Estimated by a model fitted to DFT

{"formula": "wurtz-stannite Cu2CdSiS4 (110)/tetragonal PtS (110)", "xc": "estimated r2SCAN+rVV10", "work of separation per unit area [J/m²]": 0.7}
{"formula": "Os (0001)–W5Si3 (101) interface", "xc": "estimated r2SCAN+rVV10", "remark": "this method has passed no lab check, and failed one on pairs that react", "interface separation energy [J/m²]": 5.36}
{"formula": "orthorhombic SrSi6N8 (010)/tetragonal SnO2 (100)", "xc": "estimated r2SCAN+rVV10", "work of separation per unit area [J/m²]": 2.75}
{"formula": "orthorhombic ZrPtGe (101)/rhombohedral Al6Ge5 (10-11)", "xc": "estimated r2SCAN+rVV10", "remark": "this method failed a lab check: work of separation", "work of separation per unit area [J/m²]": 2.52}
{"formula": "bcc V (110)/L21 Co2FeSi (110)", "xc": "estimated r2SCAN+rVV10", "work of separation per unit area [J/m²]": 5.37}
{"formula": "I41md NbP(101) on Pnma SnSe(100)", "xc": "estimated r2SCAN+rVV10", "remark": "this method failed a lab check: work of separation", "work of separation per unit area [J/m²]": 1.07}
{"formula": "orthorhombic SrGd2O4 (100)/rhombohedral Sr2NI (0001)", "xc": "estimated r2SCAN+rVV10", "work of separation per unit area [J/m²]": 0.24}
{"formula": "tetragonal CuMnAs (001)/tetragonal Tb2O2Te (101)", "xc": "estimated r2SCAN+rVV10", "remark": "this method failed a lab check: work of separation", "work of separation per unit area [J/m²]": 1.4}